Machine-learning estimates, not calculations

Q: What does estimated r2SCAN+rVV10 give for BaTiF6(10-10) on LiC(011)?
A: The work of separation W_sep is 0.3 J/m^2.

Q: What does estimated r2SCAN+rVV10 give for an Al(111)/MgGa2O4(001) stack (remark: this method failed a lab check: a work of adhesion's change between two substrates)?
A: The work of separation W_sep is 0.7 J/m^2.

Task: estimate the estimated r2SCAN+rVV10 result for ScGe(001) on CaZnF4(101) (remark: this method failed a lab check: work of separation).
Answer: work of separation W_sep 1.6 J/m^2

Task: estimate the estimated r2SCAN+rVV10 result for NiSb(10-11) on Cu(110).
Answer: work of separation W_sep 3 J/m^2

Task: estimate the estimated r2SCAN+rVV10 result for Ga(111) on ScNi2(110).
Answer: work of separation W_sep 3.6 J/m^2

Q: What does estimated r2SCAN+rVV10 give for P21/c Ag2SiS3(001) on I-42d MgGeP2(110)?
A: The work of separation W_sep is 0.5 J/m^2.

Q: What does estimated r2SCAN+rVV10 give for Ti2C(100) on Bi2OS2(001) (remark: this method failed a lab check: work of separation)?
A: The work of separation W_sep is 2.5 J/m^2.

Task: estimate the estimated r2SCAN+rVV10 result for a Rh(001)/SrF2(110) stack (remark: this method failed a lab check: a work of adhesion's change between two substrates).
Answer: work of separation W_sep 0.6 J/m^2

Q: What does estimated r2SCAN+rVV10 give for Pnma PtSi(011) on R-3m RbLuO2(0001) (remark: this method failed a lab check: work of separation)?
A: The work of separation W_sep is 0.7 J/m^2.

Q: What does estimated r2SCAN+rVV10 give for Re(0001) on B-ended ScB2(0001) (aluminium diboride structure) (remark: this method has passed no lab check, and failed one on pairs that react)?
A: The work of separation W_sep is 6.2 J/m^2.

Q: What does estimated r2SCAN+rVV10 give for NbTe2(20-1) on ZnPtF6(01-12) (remark: this method failed a lab check: work of separation)?
A: The work of separation W_sep is 0.4 J/m^2.

Q: What does estimated r2SCAN+rVV10 give for ScNbO4(110) on InGaSb2(112) [zincblende (110)]?
A: The work of separation W_sep is 0.4 J/m^2.